Estimated by a model fitted to DFT

{"compound": "film of cubic CoGa(110) on trigonal Ag₂F(011̄1)", "method": "estimated r2SCAN+rVV10", "ideal work of separation (W_sep) [J m-2]": 1.9}
{"compound": "film of orthorhombic Co₂Si(100) on orthorhombic NiGe(011)", "method": "estimated r2SCAN+rVV10", "ideal work of separation (W_sep) [J m-2]": 3.59}
{"compound": "film of cubic GdSb(100) on tetragonal TaP(103)", "method": "estimated r2SCAN+rVV10", "ideal work of separation (W_sep) [J m-2]": 1.59}
{"compound": "film of hexagonal Co(0001) on cubic Fe(110)", "method": "estimated r2SCAN+rVV10", "ideal work of separation (W_sep) [J m-2]": 5.33}
{"compound": "film of tetragonal Ti₅Se₄(100) on cubic HoAuSn(110)", "method": "estimated r2SCAN+rVV10", "remark": "this method failed a lab check: work of separation", "ideal work of separation (W_sep) [J m-2]": 1.41}
{"compound": "film of tetragonal HfSiO₄(110) on cubic CrN(100)", "method": "estimated r2SCAN+rVV10", "ideal work of separation (W_sep) [J m-2]": 1.32}
{"compound": "film of orthorhombic PtGe₂(110) on cubic Al(110)", "method": "estimated r2SCAN+rVV10", "ideal work of separation (W_sep) [J m-2]": 1.92}
{"compound": "film of cubic Co₂MnGa(100) on orthorhombic RuB₂(110)", "method": "estimated r2SCAN+rVV10", "ideal work of separation (W_sep) [J m-2]": 4.3}
{"compound": "film of tetragonal Ta₂Se(001) on tetragonal Rb₂CaH₄(001)", "method": "estimated r2SCAN+rVV10", "remark": "this method failed a lab check: work of separation", "ideal work of separation (W_sep) [J m-2]": 0.24}
{"compound": "film of hexagonal NbAu₂(112̄0) on hexagonal PtSn(101̄0)", "method": "estimated r2SCAN+rVV10", "ideal work of separation (W_sep) [J m-2]": 2.39}
{"compound": "P63/mcm Y5Ge3(0001) on R-3m Bi2Se3(0001)", "method": "estimated r2SCAN+rVV10", "remark": "this method failed a lab check: work of separation", "ideal work of separation (W_sep) [J m-2]": 2.48}
{"compound": "4H SiC(10-10) on Cmce P(010)", "method": "estimated r2SCAN+rVV10", "ideal work of separation (W_sep) [J m-2]": 1.24}
{"compound": "film of tetragonal NbRu(101) on cubic Pd₁₆S₇(110)", "method": "estimated r2SCAN+rVV10", "ideal work of separation (W_sep) [J m-2]": 4}
{"compound": "film of hexagonal Hf₅Ge₃(101̄0) on cubic AlP(100)", "method": "estimated r2SCAN+rVV10", "remark": "this method failed a lab check: work of separation", "ideal work of separation (W_sep) [J m-2]": 2.96}
{"compound": "Ga(010)/NbC(110)", "method": "estimated r2SCAN+rVV10", "remark": "this method has passed no lab check, and failed one on pairs that react", "separation work [J m-2]": 2.8}
{"compound": "P63/mcm Hf5Si3(10-10) on Pnma YScO3(100)", "method": "estimated r2SCAN+rVV10", "remark": "this method failed a lab check: work of separation", "ideal work of separation (W_sep) [J m-2]": 2.46}
{"compound": "film of orthorhombic CuSe₂(101) on orthorhombic Rh₂S₃(100)", "method": "estimated r2SCAN+rVV10", "remark": "this method failed a lab check: work of separation", "ideal work of separation (W_sep) [J m-2]": 1.31}
{"compound": "P-6m2 WN(10-10) on Pm-3m ThTe(110)", "method": "estimated r2SCAN+rVV10", "ideal work of separation (W_sep) [J m-2]": 2.39}
{"compound": "Fd-3m YRh2(100) on Fm-3m MgS(100)", "method": "estimated r2SCAN+rVV10", "remark": "this method failed a lab check: work of separation", "ideal work of separation (W_sep) [J m-2]": 1.43}
{"compound": "film of trigonal SnS₂(0001) on cubic CsBr(100)", "method": "estimated r2SCAN+rVV10", "ideal work of separation (W_sep) [J m-2]": 0.16}
{"compound": "film of tetragonal CuBS₂(110) on hexagonal MoSe₂(0001)", "method": "estimated r2SCAN+rVV10", "ideal work of separation (W_sep) [J m-2]": 0.3}
{"compound": "film of orthorhombic CuTe(001) on cubic LaN(100)", "method": "estimated r2SCAN+rVV10", "remark": "this method failed a lab check: work of separation", "ideal work of separation (W_sep) [J m-2]": 0.66}
{"compound": "P63/mmc CuS(0001) on Pnma Ca3SiO(100)", "method": "estimated r2SCAN+rVV10", "remark": "this method failed a lab check: work of separation", "ideal work of separation (W_sep) [J m-2]": 1.97}
{"compound": "film of orthorhombic NiSi(001) on hexagonal PtSn(101̄0)", "method": "estimated r2SCAN+rVV10", "ideal work of separation (W_sep) [J m-2]": 2.15}